Q: What does ML-r2SCAN+rVV10 give for Fm-3m KCl(100) on Pnma LaYO3(001), fit 2 (remark: this method failed a lab check)?
A: The ideal work of separation (W_sep) is 0.45 J/m2.

Task: estimate the ML-r2SCAN+rVV10 result for the (001) surface of SrIBr (space group P4/nmm).
Answer: valence band maximum below the vacuum level 7.12 eV